Estimates, from a fitted model

ML-estimated heat of formation [eV/atom]:
Rb2ReBr6: -1.23
cubic Cs₂RbNdCl₆ (cesium rubidium neodymium chloride) [Fm3̄m, no. 225]: -2.45
Ca₃As₂ (calcium arsenide): -1.28
SnGaF₅ (tin gallium fluoride): -2.63
BaCr₂Se₄ (barium chromium selenide): -1.17
Cl₆Cs₂LaLi: -2.51
GaCoSb₂ (gallium cobalt antimonide): -0.21
orthorhombic P₀.₉₉Sb₀.₀₁ [Cmce, no. 64]: -0.04